# Estimates from a network trained on simulations for materials that may not exist

We ran an ML model of a dielectric-dependent hybrid+SOC on the CaSnO3/PbZrxSn1−xO3 (x = 0.5) heterojunction, pseudomorphic on BaSn0.5Ti0.5O3(001) (remark: this method failed a lab check) and found that its valence band offset ΔE_v (positive if lower in PbZr0.5Sn0.5O3) is -1.32 eV.
We ran an ML model of a dielectric-dependent hybrid+SOC on the β-Al1.5In0.25Ga0.25O3/β-AlInxGa1−xO3 (x = 0.5) heterojunction, pseudomorphic on β-Al0.5Ga1.5O3(−201) (remark: this method failed a lab check) and found that its valence band offset ΔE_v (positive if lower in β-AlIn0.5Ga0.5O3) is -0.44 eV.
When the NaSbO3/KxAg1−xSbO3 (x = 0.5) heterojunction, pseudomorphic on SrTiO3(001) is calculated with an ML model of a dielectric-dependent hybrid+SOC (remark: this method failed a lab check), the valence band offset ΔE_v (positive if lower in K0.5Ag0.5SbO3) is -1.28 eV.
We ran an ML model of a dielectric-dependent hybrid+SOC on the β-AlxIn1−xGaO3 (x = 0.75)/β-(AlxGa1−x)2O3 (x = 0.375) heterojunction, pseudomorphic on β-Al1.25In0.25Ga0.5O3(001) (remark: this method failed a lab check) and found that its valence band offset ΔE_v (positive if lower in β-Al0.75Ga1.25O3) is 0.05 eV.